{"formula": "TiB in contact with 6H-SiC(000-1)", "xc": "ML-r2SCAN", "interface energy [J/m²]": 1.6}
{"formula": "amorphous Ti48Cu36Ir13Co3", "xc": "ML-r2SCAN", "remark": "a learned potential made the glass", "mass density [g cm⁻³]": 8.3}
{"formula": "CuAu(101)/B-type pentoxide-structured Nb2O5(100) stack", "xc": "ML-r2SCAN+rVV10 with HSE06 band edges", "Schottky barrier to the conduction band [eV]": 0.4}
{"formula": "In0.3125Al0.5625Ga0.125N/AlN on GaN(0001)", "xc": "ML-HSE06 + SOC", "remark": "this method failed a lab check", "electron barrier from the first layer into the second layer [eV]": 1.7}
{"formula": "interface of β-Ga1.5In0.5O3 with β-Ga2O3 on a (010) β-Al0.5In0.5GaO3 substrate", "xc": "an ML model of a dielectric-dependent hybrid + SOC", "remark": "this method failed a lab check", "hole barrier from the first layer into the second layer [eV]": 0.0}
{"formula": "ZrSiSe–1L-MoSe2 interface", "xc": "ML-r2SCAN+rVV10", "unrelaxed separation energy per unit area [J/m²]": 0.3}
{"formula": "Li2CeBiSe4", "sg": "P2/m", "case": "neutral Bi vacancy, Bi-rich", "xc": "ML-r2SCAN+rVV10", "E_f [eV]": 1.3}
{"formula": "InAl2F9", "sg": "P-3c1", "xc": "ML-HSE06", "predicted band-gap energy [eV]": 8.0}